CuAsSe in P6/mmm was studied in ML-PBEsol + spin-orbit coupling, where its intrinsic resistivity at 300 K equals 44.6 micro-ohm cm.
LaAlSi in P-6m2 was studied in ML-r2SCAN meta-GGA, where its intrinsic resistivity at 300 K equals 31.6 micro-ohm cm.
Within ML-r2SCAN meta-GGA, MoIr3 in P-6m2 is found to have an intrinsic resistivity at 300 K of 13.3 micro-ohm cm.
Within ML-DFT (PBEsol), La$_{2}$Sr$_{2}$Ga in I4/mmm is found to have an intrinsic resistivity at 300 K of 84 micro-ohm cm.
Within ML-r2SCAN meta-GGA, Pr$_{2}$Th$_{2}$GaCo$_{2}$ in P-1 is found to have an intrinsic resistivity at 300 K of 121 micro-ohm cm.
Ca5Pd2Ag in P-3m1 was studied in ML-r2SCAN meta-GGA, where its intrinsic resistivity at 300 K equals 19.6 micro-ohm cm.
Within ML-r2SCAN meta-GGA, Pr2CoN3 in Immm is found to have an intrinsic resistivity at 300 K of 55 micro-ohm cm.
TiMoC$_{2}$ in R-3m was studied in ML-DFT (PBEsol), where its intrinsic resistivity at 300 K equals 36.0 micro-ohm cm.
Within ML-r2SCAN meta-GGA, LuFe$_{4}$B in P6/mmm is found to have an intrinsic resistivity at 300 K of 27.0 micro-ohm cm.
Within ML-r2SCAN meta-GGA, La$_{6}$As$_{3}$TeS$_{2}$ in C2/m is found to have an intrinsic resistivity at 300 K of 26.1 micro-ohm cm.
Within ML-r2SCAN meta-GGA, NdAg₁₅Bi₂As₃ in P4/mnc is found to have an intrinsic resistivity at 300 K of 26.6 micro-ohm cm.
HfCo$_{2}$Si$_{2}$ in I4/mmm was studied in ML-r2SCAN meta-GGA, where its intrinsic resistivity at 300 K equals 12.0 micro-ohm cm.
V$_{3}$Fe$_{4}$Zn in R-3m was studied in ML-PBEsol + spin-orbit coupling, where its intrinsic resistivity at 300 K equals 55 micro-ohm cm.
Within ML-r2SCAN meta-GGA, Sc$_{3}$Zr$_{3}$Os$_{4}$Ir$_{2}$ in R3m is found to have an intrinsic resistivity at 300 K of 3.97 micro-ohm cm.
Y$_{5}$Zr in C2/m was studied in ML-DFT (PBEsol), where its intrinsic resistivity at 300 K equals 114 micro-ohm cm.
Within ML-r2SCAN meta-GGA, Zn$_{3}$Sn$_{12}$Mo$_{2}$Ir in Pm is found to have an intrinsic resistivity at 300 K of 96 micro-ohm cm.
Within ML-DFT (PBEsol), Fe$_{3}$Pt in P6$_{3}$/mmc is found to have an intrinsic resistivity at 300 K of 12.5 micro-ohm cm.
SrAgP in P-6m2 was studied in ML-DFT (PBEsol), where its intrinsic resistivity at 300 K equals 45.3 micro-ohm cm.
Within ML-r2SCAN meta-GGA, Fe$_{3}$SnGe$_{2}$ in P6/mmm is found to have an intrinsic resistivity at 300 K of 48 micro-ohm cm.
Sc$_{3}$BN$_{2}$ in Cmcm was studied in ML-r2SCAN meta-GGA, where its intrinsic resistivity at 300 K equals 32.1 micro-ohm cm.
Within ML-r2SCAN meta-GGA, ordered HfGe$_{1.5}$Si$_{0.5}$ in Pmma is found to have an intrinsic resistivity at 300 K of 21.4 micro-ohm cm.
Within ML-PBEsol + spin-orbit coupling, V$_{9}$Pd$_{2}$W$_{9}$ in C2/m is found to have an intrinsic resistivity at 300 K of 35.6 micro-ohm cm.
Within ML-PBEsol + spin-orbit coupling, HfTeI in P4$_{2}$/mmc is found to have an intrinsic resistivity at 300 K of 67 micro-ohm cm.
Within ML-PBEsol + spin-orbit coupling, PtNi in Cmcm is found to have an intrinsic resistivity at 300 K of 7.5 micro-ohm cm.
La$_{3}$Ga$_{7}$ in Cmmm was studied in ML-PBEsol + spin-orbit coupling, where its intrinsic resistivity at 300 K equals 86 micro-ohm cm.
TbNbIn$_{5}$ in P4/mmm was studied in ML-r2SCAN meta-GGA, where its intrinsic resistivity at 300 K equals 21.9 micro-ohm cm.
Within ML-r2SCAN meta-GGA, Eu$_{3}$TiMnV$_{4}$Ga$_{5}$ in C2/m is found to have an intrinsic resistivity at 300 K of 120 micro-ohm cm.
Pd$_{3}$Sn in Pnma was studied in ML-r2SCAN meta-GGA, where its intrinsic resistivity at 300 K equals 18.7 micro-ohm cm.
Within ML-r2SCAN meta-GGA, MgHfC$_{4}$ in Immm is found to have an intrinsic resistivity at 300 K of 16.8 micro-ohm cm.
Rb$_{2}$Li$_{2}$Zn$_{15}$ in R-3m was studied in ML-r2SCAN meta-GGA, where its intrinsic resistivity at 300 K equals 30.7 micro-ohm cm.
PdTeS in P2$_{1}$3 was studied in ML-r2SCAN meta-GGA, where its intrinsic resistivity at 300 K equals 60 micro-ohm cm.
ZrNiCuIn in F-43m was studied in ML-DFT (PBEsol), where its intrinsic resistivity at 300 K equals 31.8 micro-ohm cm.